Approximate values from a learned model for materials that may not exist:

When BaTe4S8 (space group R-3m) is calculated with ML-r²SCAN+rVV10, the predicted E_gap is 0.1 eV. When triclinic V6RuBiZn4O22 (space group P1) is calculated with ML-r²SCAN, the compression modulus is 90 GPa.